Estimated by a model fitted to DFT

When the nearest-neighbour configuration of Be occupying one Al site and an extra N atom between lattice sites in α-Al2O3 is calculated with ML-HSE06, the binding energy associated with Be_Al(0) + N_i(+2) → Be_Al–N_i(+2) is 2.18 eV.